Estimates, from a fitted model

# ML-estimated lattice constant c [Å]; ML-estimated enthalpy of formation ΔH_f [eV per atom]; ML-estimated characteristic Debye temperature [K]
Cs2CdPdCl6 (I4/mmm): 11.36 -1.55 180
Cu$_2$Cd$_{0.86}$Fe$_{0.14}$GeS$_4$ (No. 121): 10.74 -0.52 300
YbAs$_3$Ga$_2$ (No. 191): 7.81 -0.69 240
Ni1.44Fe0.56As (P-62m): 3.873 -0.30 300
EuSe7.23Ga4.77 (I4/mmm): 11.97 -1.03 220
NdTi5Fe0.3Pt0.7Ge6 (P6/mmm): 7.45 -0.73 420
K$_3$Eu$_2$Br$_9$ (No. 176): 9.34 -2.03 130
GdNi2.8Co0.2 (R-3m): 19.14 -0.34 300
Pt$_2$Ge (No. 139): 6.39 -0.38 240
RbFe2Se2 (I4/mmm): 15.02 -0.69 200
Cs$_3$Pt$_2$Cl$_9$ (No. 194): 8.26 -1.43 130
Ce$_3$NiBi$_5$ (No. 193): 6.24 -0.77 170
Y$_{0.992}$Gd$_{0.008}$As$_{0.994}$P$_{0.006}$O$_4$ (No. 88): 11.49 -2.74 530
Ga$_6$Ge$_2$P$_5$ (No. 139): 13.29 -0.40 400
CaFe$_2$As$_{1.88}$P$_{0.12}$ (No. 139): 11.81 -0.60 260
Te13P2 (R-3m): 13.86 0.02 140
Gd$_{0.57}$Ce$_{0.43}$Ni$_3$ (No. 194): 17.10 -0.36 300
TbZnSbO (No. 129): 9.67 -1.82 250
K3La6BrO10 (R3m): 17.00 -3.23 310
MnN$_3$ (No. 187): 6.38 0.33 380
Sr3Gd(BO3)3 (R-3): 10.53 -3.25 430
BaScFeO3F2 (P63/m): 10.85 -3.23 400
CsICu$_5$V$_2$O$_{10}$ (No. 147): 7.65 -1.48 290